Cd2Mg3CaP4N2O21 (Cc, monoclinic) by ML-DFT-HSE06 => high-frequency dielectric constant 2.7
PtCa2Si2(103) slab (Immm, orthorhombic) by ML-RPBE => E_ad of S using RPBE -2.0 eV
beryllium selenide (F-43m, cubic), substitutional Rh on the Be site (Rh_Be), in the growth regime where the defect forms most readily by ML-r²SCAN with HSE06 band edges (remark: further charges may be stable) => formation energy (E_F = E_g/2) 1.9 eV
ZnMnGeO4 (Pnma), (100) surface by ML-DFT-r2SCAN => γ_surf 0.9 J/m²
Mn6LaAs4 (P-6m2, hexagonal) by ML-r²SCAN+rVV10 => formation enthalpy -0.6 eV atom⁻¹
Hg0.3125Zn0.6875S0.625Se0.375/ZnS0.25Se0.5625Te0.1875 on InP(001) by ML-HSE06 with spin–orbit coupling (remark: this method failed a lab check) => conduction band lineup (second layer measured from the first layer) 0.7 eV
Al0.6Pr0.4O1.5 on top of 1L-MoS2 by ML-r²SCAN with hybrid band edges (remark: a learned potential made the glass; this method failed a lab check; 4f levels left out) => conduction-band offset ΔE_c (insulator relative to the semiconductor) 3.2 eV
P63/mmc Ti2AlN(0001) on R-3m Ba3V2O8(0001) by ML-r²SCAN+rVV10 (remark: this method failed a lab check) => work of interfacial separation 1.1 J/m²
Fe65Zr13Co18La4 metallic glass by ML-DFT-r2SCAN (remark: a learned potential made the glass) => formation energy 0.1 eV atom⁻¹
Li2CoO2 (Ibam) by ML-DFT-r2SCAN (remark: without LO-TO splitting) => ω_max(Γ) 630 cm-1
Pt6MoV (C2/m, monoclinic), interchange of one Mo atom and one Pt atom, charge: 0 by ML-DFT-r2SCAN => site-exchange energy for two neighboring atoms 0.7 eV
Ag2InBSe4 (I-4), neutral Se vacancy, Se-rich by ML-DFT-r2SCAN => E_f 1.9 eV
spinel In5AgS8, substitutional Mn on the In site (Mn_In) by ML-DFT-HSE06 (remark: further charges may be stable) => ε(+/0) − E_v 0.3 eV
Fe4C13O12S4 (P-1), neutral O vacancy, O-rich by ML-r²SCAN+rVV10 => E_f 4.9 eV
La4Si2O7Te3 (I41/amd) by ML-GW (G0W0@r²SCAN) => predicted band gap 3.4 eV
a-S20Si18Sb5Se57 by ML-r²SCAN+D3 (remark: a learned potential made the glass) => formation energy -0.3 eV atom⁻¹
TiScBa2S5 (Cmc2_1, orthorhombic), evaluated at temperature T = 300 K by ML-r²SCAN+rVV10 => phonon thermal conductivity of the isotopically pure crystal 2.6 W m⁻¹ K⁻¹
Sc2TiC2 (R-3m, rhombohedral), neutral C vacancy defect (v_C), C-rich conditions by ML-DFT-r2SCAN => E_f 1.8 eV
GaMnMgLiTe4 (I-4, tetragonal) by ML-DFT-HSE06 => predicted band gap 2.5 eV
MgY2SrO5 (P2/c, monoclinic) by ML-DFT-r2SCAN (remark: without LO-TO splitting) => ω_max(Γ) 677 cm-1
Sn2Na6Se7 (C2/c, monoclinic) by ML-DFT-r2SCAN (remark: without LO-TO splitting) => ω_max(Γ) 266 cm-1
LiSbO2 homobilayer by ML-r²SCAN+rVV10 (remark: this method failed a lab check) => interlayer separation energy 0.28 J/m²
KTaO3/YGaxLu1−xO3 (x = 0.25) heterostructure, (001) orientation, at the in-plane lattice constant of YInO3 by an ML model of a dielectric-dependent hybrid with spin–orbit coupling (remark: this method failed a lab check) => conduction band lineup (second layer measured from the first layer) 2.6 eV
LuPtSb2 (P4/nmm) by ML-DFT-r2SCAN => formation enthalpy -0.8 eV atom⁻¹